Output of a DFT surrogate for known or invented materials

| Crystal | Method | Remark | Refractive index at 633 nm |
|---|---|---|---|
| La₀.₆₉Ta₀.₂₃Te₀.₀₄Zr₀.₀₄O₁.₇₇ glass | ML-r²SCAN with HSE06's shift | a learned potential made the glass; this method failed a lab check | 2.080 |
| AlHfSiOxNy glass (Al:Hf:Si = 52:38:10, O:N = 68:32) | ML-r²SCAN with HSE06's shift | a learned potential made the glass; this method failed a lab check | 2.027 |
| Si–C glass (65 at.% Si and 35 at.% C, 2.555 g/cm3) | ML-r²SCAN with HSE06's shift | a learned potential made the glass; this method failed a lab check | 3.46 |
| Al₀.₅₈Ca₀.₂₉Si₀.₁₃O₁.₄₂ glass | ML-r²SCAN with HSE06's shift | a learned potential made the glass; this method failed a lab check | 1.655 |
| amorphous Al46W32Ti12B10 oxide | ML-r²SCAN with HSE06's shift | a learned potential made the glass; this method failed a lab check | 1.809 |
| Lu₀.₄₈Zr₀.₃₉Te₀.₁₃O₁.₇₆ glass | ML-r²SCAN with HSE06's shift | a learned potential made the glass; this method failed a lab check | 2.080 |
| Bi₀.₇₈Ti₀.₁₃Te₀.₀₉O₁.₆₁ glass | ML-r²SCAN with HSE06's shift | a learned potential made the glass; this method failed a lab check | 2.354 |
| amorphous Zn60In27Si10Al3 oxide | ML-r²SCAN with HSE06's shift | a learned potential made the glass; this method failed a lab check | 1.993 |
| SiZrOxNy glass (Si:Zr = 91:9, O:N = 44:56) | ML-r²SCAN with HSE06's shift | a learned potential made the glass; this method failed a lab check | 1.885 |
| amorphous Hf70Ti24Ta6 oxide | ML-r²SCAN with HSE06's shift | a learned potential made the glass; this method failed a lab check | 2.168 |
| SiMgOxNy glass (Si:Mg = 75:25, O:N = 57:43) | ML-r²SCAN with HSE06's shift | a learned potential made the glass; this method failed a lab check | 1.759 |
| Zr₀.₄₆Si₀.₂₆Ta₀.₁₉P₀.₀₉O₂.₁₄ glass | ML-r²SCAN with HSE06's shift | a learned potential made the glass; this method failed a lab check | 1.910 |